Wherever a method is named below, the value is a machine-learned estimate of what it would give, not a calculation or measurement. Some random noise has been added.

Going by ML-r2SCAN, the dopant segregation energy for the F interstitial sitting between the V3Ge (relaxed from COD 1538974) film and the Si(110) surface (remark: an idealized interface) should be -1.44 eV.
Evaluating the interfacial segregation energy (energy at the preferred interface site, taking the semiconductor interior as zero) for Al at an interstitial site at the buried interface of Nb3Ge-covered Si(111) (remark: an idealized interface) with ML-r2SCAN gives -3.1 eV.
Density functional theory with ML-r2SCAN puts the segregation energy per atom (most stable interface position minus a position inside the semiconductor) for the Cl interstitial at the boundary between Si(001) and a film of V3Ir (remark: an idealized interface) at about -3.9 eV.
The table lists the ML-r2SCAN segregation energy (best interface site versus semiconductor bulk, negative values favour pile-up) for a substitutional S atom placed at the ScSi-on-SiGe(110) interface (remark: an idealized interface) as -3.4 eV.
For one W atom in an interstitial position at the plane of contact between SrGe and Si(110) (remark: an idealized interface), we find the ML-r2SCAN energy of segregation (dopant at the optimal interface site minus dopant in the semiconductor) to be about -1.36 eV.
For one Al atom in place of a host Si atom at an interface site in the amorphous Ga0.7La0.3O1.5/Si(001) stack (remark: an idealized interface; a learned potential made the glass), the bulk-to-interface segregation energy expected from ML-r2SCAN is -1.0 eV.
For the segregation energy (dopant energy at the best interface site minus that inside the semiconductor) of W at an interstitial site where amorphous Al2Hf2O7 meets Si(001) (remark: an idealized interface; a learned potential made the glass), ML-r2SCAN yields -0.3 eV.
ML-r2SCAN bulk-to-interface transfer energy (dopant energy at the best interface site minus that in the semiconductor) for one W atom in an interstitial position at the SiGe(110) face beneath a layer of PtSi (remark: an idealized interface): -1.6 eV.
Method: ML-r2SCAN; property: best-site segregation energy; structure: the Ti/Ge(110) heterointerface hosting an interstitial vanadium atom (remark: an idealized interface); value: -3.5 eV.
Note that the ML-r2SCAN dopant segregation energy for one Al atom in an interstitial position at the interface between TiAl and SiGe(110) (remark: an idealized interface) is -2.00 eV.
